About these data: all values are estimated by a machine-learned model of the named method and are neither calculated nor measured. Some random noise has been added.

ML-estimated HSE06 pair binding energy for the nearest-neighbour pair of an adsorbed Ru atom and a single As atom replacing Se in monolayer WSe2 (remark: all defects neutral): about 1.91 eV.
The ML-estimated HSE06 result for the neutral-pair binding energy (positive when the pair is more stable than its separate neutral parts) of a complex of a single Be atom replacing Al and O at a site normally held by As at nearest-neighbour separation in AlAs is 2.16 eV.
The ML-estimated HSE06 data give the pair stabilization energy (energy saved by combining two neutral defects into a neutral complex) for the Sc_i defect and substitutional Co on the Si site side by side in 4H-SiC as 5.1 eV.
Using ML-estimated HSE06, we find that the binding energy (energy released when two neutral defects form a neutral pair) for a single N atom replacing C with one Si atom in place of a host C atom as its nearest neighbour in C is 2.0 eV.
Within ML-estimated HSE06, the pair binding energy for the first-neighbour pair formed by Bi substituting for Ti and one Zr atom in place of a host Ti atom in SrTiO3 (I4/mcm) (remark: all defects neutral) comes to 0.7 eV.
The short answer is that the ML-estimated HSE06 complex binding energy (sum of the two neutral formation energies minus that of the neutral pair) for one Pt atom in an interstitial position adjacent to Mn occupying one B site in BN (F-43m) is 3.1 eV.
[ML-estimated HSE06] The binding energy (energy released when two neutral defects form a neutral pair) for S occupying one Se site directly beside an adsorbed Cl atom in monolayer MoSe2 is about 0.72 eV.
The ML-estimated HSE06 data give the pair binding strength (energy by which the neutral pair lies below its separate neutral constituents) for the As-on-S substitution paired with the Ta-on-W substitution at nearest-neighbour distance in WS2 (P63/mmc) as 0.3 eV.
According to ML-estimated HSE06, the defect-pair binding energy (all species neutral, positive for attraction) for one Ni atom in an interstitial position and the N-on-O substitution in adjacent positions in the monoclinic ZrO2 lattice equals 3.8 eV.
Within the ML-estimated HSE06 approximation, the association energy (energy released on pairing, with all species neutral) for a defect pair in bulk 2H-WS2 with the Si_W substitutional defect next to an interstitial W atom takes the value 2.5 eV.
The predicted binding energy (neutral pair relative to its separate neutral parts, positive if bound) for the S interstitial in the first coordination shell of Cd at a site normally held by La in La2O3 (P-3m1), using ML-estimated HSE06, is 1.6 eV.
